Machine-learning estimates, not calculations

formula; space group; case; theory; remark; result
h-BN; P63/mmc; substitutional Zn on the B site in the first coordination shell of one C atom in place of a host N atom; surrogate HSE06; shallow levels aren't counted; E(+1/0) − E_VBM 0.72 eV
α-Al2O3; R-3c; Ca_Al-F_O complex; ML-predicted HSE06; -; binding energy (positive if they attract) (between neutral defects) 8.02 eV
InP; F-43m; Re hopping via vacancies, zinc-blende, on In's site, paired with a vacancy of In, charge -2; ML-estimated r2SCAN; -; rate-limiting migration barrier 2.14 eV
rutile SnO2; P42/mnm; Mg occupying one Sn site in the first coordination shell of F substituting for O; estimated HSE06; -; binding energy (positive if they attract) (F_O(+1) + Mg_Sn(-1) → F_O–Mg_Sn(0)) 1.17 eV
4H-SiC; -; Ti_Si-C_i complex; ML-HSE06; -; reaction energy gain for Ti_Si(0) + C_i(+1) → Ti_Si–C_i(+1) 0.96 eV
hafnon, HfSiO4; -; Ga on Si's site next to P on Si's site; ML-estimated HSE06; -; fixed-charge binding energy for Ga_Si(-1) + P_Si(+1) → Ga_Si–P_Si(0) 0.33 eV
rutile GeO2; -; B_Ge-Zn_Ge complex; ML-estimated HSE06; -; binding energy when E_F lies at the valence band's top 0.94 eV
wurtzite ZnO; -; Ti on Zn's site next to interstitial Cl; surrogate HSE06; -; binding energy (positive if they attract) (Fermi level at mid-gap) -0.93 eV
β-Ga2O3; -; C occupying one Ga site adjacent to the Ga_i defect; estimated HSE06; -; complex binding energy with E_F at mid-gap 0.53 eV
bromellite (BeO); -; Ca on Be's site next to Mg on Be's site; ML-estimated HSE06; -; binding energy evaluated at mid-gap 0.03 eV
crystalline InGaZnO4, with Ga and Zn ordered in rows; -; 1NN complex of a single Al atom replacing In with In occupying one Ga site; ML-predicted HSE06; -; pair binding energy for a Fermi level at mid-gap 0.1 eV
HfZrO4; -; interstitially diffusing Al, q = +1, ordered ferroelectric; ML-predicted r2SCAN; -; migration barrier 1.98 eV
wurtzite AlN; P63mc; single Te atom replacing N paired with one Si atom in place of a host N atom at nearest-neighbour distance; ML-predicted HSE06; -; binding energy for Si_N(-1) + Te_N(0) → Si_N–Te_N(-1) 0.65 eV
beta-Si3N4; -; complex of Li on the Si sublattice and Mg substituting for Si at nearest-neighbour separation; surrogate HSE06; -; pair binding energy for a Fermi level at the conduction band's bottom -2.65 eV
SiGe, ordered as zinc blende (the real alloy is random); -; one B atom in place of a host Si atom with one Se atom in place of a host Si atom as its nearest neighbour; estimated HSE06; -; binding energy with pair and constituents neutral 1.11 eV
cuprite Cu2O; -; missing Cu atom next to a Be interstitial; ML-estimated HSE06; -; binding energy (positive if they attract) (v_Cu(-1) + Be_i(+2) → v_Cu–Be_i(+1)) 3.21 eV
monoclinic HfO2; -; As on the O sublattice paired with substitutional Sr on the Hf site at nearest-neighbour distance; estimated HSE06; shallow levels aren't counted; energy of the +5/+3 transition above the valence band top 1.18 eV
zinc-blende GaSb; -; Ga-site Li with an adjacent Ga vacancy carrying total charge +1; ML-estimated HSE06; -; long-range migration barrier 1.34 eV
CuAu-I ordered InGaAs2; P-4m2; As vacancy beside Ta in place of one In atom, an ordered alloy; surrogate HSE06; -; association energy for Ta_In(0) + v_As(+1) → Ta_In–v_As(+1) 0.35 eV
silicon; -; selenium replacing a silicon atom next to an extra, interstitial hydrogen atom; ML-estimated HSE06; -; binding energy (attraction positive) for Se_Si(+1) + H_i(-1) → Se_Si–H_i(0) 1.42 eV
diamond (C); -; As on C's site next to Zr on C's site; surrogate HSE06; -; binding energy evaluated at the valence band's top -1.14 eV
zinc-blende CdTe; -; diffusing Nb interstitials in the +5 charge state; ML-HSE06; -; long-range migration barrier 1.7 eV
bulk 2H-WSe2; -; interstitial Cl atom in the first coordination shell of Cu at an interstitial site; ML-HSE06; shallow levels aren't counted; transition level above valence band (+2/+1) 0.64 eV
GaN; P63mc; Ag(i) in charge state +2, wurtzite; ML-estimated r2SCAN; -; diffusion barrier 0.8 eV
germanium; -; Si at a site normally held by Ge and the Mn interstitial side by side; estimated HSE06; -; binding energy for E_F pinned at the conduction band's bottom 0.13 eV
fcc Pt; -; Pt-site Re with an adjacent Pt vacancy; ML-predicted r2SCAN; -; migration barrier 1.75 eV
zinc-blende GaAs; F-43m; Ag at a site normally held by Ga directly beside an extra H atom between lattice sites; ML-estimated HSE06; -; complex binding energy for total charge 0 0.9 eV
rutile TiO2; -; Ga on O's site next to Sn on Ti's site; estimated HSE06; -; pair binding energy (Ga_O(-1) + Sn_Ti(0) → Ga_O–Sn_Ti(-1)) 0.12 eV
rhombohedral LaAlO3; R-3c; V_O defect with one Sc atom in place of a host La atom as its nearest neighbour; ML-predicted HSE06; -; binding energy (positive if they attract) (Fermi level at the valence band's top) 0.17 eV
monoclinic ZrO2; -; nearest-neighbor pair of a Zn atom occupying a Zr site and a B_Zr substitution; estimated HSE06; -; binding energy evaluated at the conduction band's bottom -0.03 eV